According to ML-r2SCAN, Zr3SnSb2Pd12 (space group P-62m) has a highest plasma frequency of 3.3 eV.
According to ML-r2SCAN+rVV10, GeTe₂Se₄ (space group P1̄) has an elastic constant (C44) of 10 GPa.
At the ML-r2SCAN level, La₃Pt₇B₂ (space group R3̄m) shows a highest plasma frequency of 4.2 eV.
According to ML-r2SCAN+rVV10 with HSE06 band edges, Fe2P-type Pd₂Si(101̄0) on an orthorhombic inverse perovskite Sr₃SiO(100) substrate (remark: this method failed a lab check) has a hole barrier of -0.1 eV.
According to ML-r2SCAN shifted to the HSE06 gap, Na₂Si₂S₅ (space group Cmcm) has an onset of direct absorption at 10 per μm of 5.0 eV.
According to ML-r2SCAN, PuAg6Bi8Ir2 (space group P4/mmm) has a reflectance (633 nm) of 61 %.
At the ML-r2SCAN+U level, Fe₂Zr₈O₁₉ (space group C2/m) shows a density of 5.6 g/cm³.
According to ML-r2SCAN+SOC, ZnH₆C₂Se₂O₆ (space group P3̄) has a conduction spin splitting of 0 meV.